Estimates for ideal, clean interfaces

{"formula": "B3 AlSb(100) with a cubic GeTe(110) overlayer", "xc": "ML-estimated r²SCAN+rVV10", "ideal work of separation (W_sep) [J/m^2]": 0.73}